Rough figures, taken from calculations and perturbed at random.

With approximate r2SCAN, the segregation energy normalized by the number of defects for a (20-23) grain boundary in Ru with C in hole 3 and S for its roomy atom and its tight atom taken out is -1.74 eV.
In the approximate r²SCAN (Ansatz, on VASP's structure) description of As for Si in plane 3 (site 4, with 4 Si as neighbours) at a contact of amorphous Ti0.50Si0.50 on Si, sample 14, the energy of segregation from the bulk is about -1.13 eV.
Result for the (Be_B–O_N) defect complex in h-BN, approximate HSE06 level, binding energy of the complex for neutral defects (positive means attraction): 6.5 eV.
The E(impurity in Si0.5Ge0.5) − E(impurity in Si) obtained with approximate r2SCAN for gallium substituted for germanium or silicon at the interface of Si0.5Ge0.5 grown on Si(111) (1.95·10¹⁴ at./cm²) (remark: the alloy is an ordered stand-in) is -0.4 eV.
Checked the approximate HSE06+SOC VBO (In0.125Al0.875As − Al0.5625Ga0.4375As0.9375Sb0.0625) for the junction between InAlAs (In content 12.5%) and Al0.5625Ga0.4375As0.9375Sb0.0625 on GaAs(001) and got -0.46 eV.
Within the approximate HSE06 approximation, the E(impurity at interface) − E(impurity in bulk Ge) for the H interstitial at the interface between Si0.5Ge0.5 and the Ge(001) substrate (1.55·10¹⁴ at./cm²) (remark: the alloy is an ordered stand-in) takes the value about -0.14 eV.
The approximate HSE06 functional places the (+2/+1) double donor level below the conduction band for the (Mg_Ti–H_i) defect complex in rutile (TiO2) (remark: sensitive to the host's soft mode; the host may rearrange around Mg_Ti–H_i(+2); the host may rearrange around Mg_Ti–H_i(+1)) at about 3.01 eV.
Density functional theory with approximate HSE06 puts the metastable (−6/−7) transition level below the conduction band for the (Ta_Hf–V_Zr) defect complex in HfZrO4 (#7, ordered alloy structure) (remark: some electrons of Ta_Hf–v_Zr(-7) may be the host's own; Ta_Hf–v_Zr(-7) may not be converged; Ta_Hf–v_Zr can rearrange into a lower defect) at about 0.34 eV.
The predicted E(impurity at interface) − E(impurity in bulk Si) for carbon substituted for germanium or silicon at the interface of Si0.75Ge0.25 grown on Si(001) (1.69·10¹⁴ at./cm²) (remark: the alloy is an ordered stand-in), using approximate HSE06, is about 0.0 eV.
Approximate HSE06 puts the E(impurity at interface) − E(impurity in bulk Si) for the Cu interstitial at the interface between the Si layer and the underlying Si0.75Ge0.25(001) (1.66·10¹⁴ at./cm²) (remark: the alloy is an ordered stand-in) at about 0.04 eV.
The VBO (BiOI − TeO2) obtained with approximate r²SCAN+rVV10 with HSE06 band edges for TeO2/BiOI bilayer (remark: this method failed a lab check: barrier for holes) is -0.48 eV.
[approximate HSE06+SOC] The energy of segregation from the bulk for a-Co0.50Si0.50/Si (contact sample 2, dopant: As_Si, plane 3, site 3, NN: 4 Si) is -0.77 eV.
Approximate r²SCAN+rVV10 with HSE06 band edges | MoTeSe/WS2 bilayer (remark: this method failed a lab check: barrier for holes) | VBO (WS2 − MoTeSe) | about -0.31 eV
For the (F_C–Ge_Si) defect complex in 4H-SiC (#186), the binding energy of the complex for neutral defects (positive means attraction) expected from approximate HSE06 is 0.51 eV.
The highest TS energy among impurity hops obtained with approximate r2SCAN for diffusion of Ta-site Ti via Ta vacancies in TaC (#225, rock-salt) (remark: The lowest form has the vacancy as far from the guest as the definition allows, so they may repel, and be kept together only by the definition) is 4.26 eV.
The table lists the approximate r2SCAN (+1/0) donor level above the valence band for the (Mg_C–Si_C) defect complex in C (#227) as about -0.3 eV.
Here the 3D migration energy barrier E_m for B interstitial migration in CdTe (#216, zinc-blende, q=+1) is given by approximate HSE06 as 0.7 eV.
